Properties predicted by machine learning for known or invented materials (not simulated directly)

Formula & Functional & Remark & Work of separation [J/m²] \\
\hline
I2_13 Hg3S2Cl2 (100) on a P6_3/mmc YCuO2 (11-22) substrate & ML-r2SCAN+rVV10 & this method failed a lab check & 1.1 \\